ML-r2SCAN+rVV10 predicts that Tl3La3HfS8 (I4cm) has an estimated band gap Eg of 1.27 eV.

ML-r²SCAN predicts that TlCr3V2S8 (Cm) has an estimated band gap Eg of 0.30 eV.

ML-r²SCAN predicts that Ba3 Ga2 W8 Zn7 (Amm2, #38) has an estimated band gap Eg of 0.00 eV.

ML-r2SCAN+rVV10 gives C32H30Mg2N4Sb2 (P-1) an estimated band gap Eg of 2.34 eV.

ML-r²SCAN gives NaIrO2 (R-3m) an estimated band gap Eg of 1.96 eV.

ML-r²SCAN gives I5 O1 V6 (Fd-3m, #227) an estimated band gap Eg of 0.30 eV.

ML-r²SCAN gives Ca6 N1 P3 (P2_1/m, #11) an estimated band gap Eg of 1.40 eV.

ML-r²SCAN predicts that Fe3 Pt2 Ru3 Zr4 (P-6m2, #187) has an estimated band gap Eg of 0.00 eV.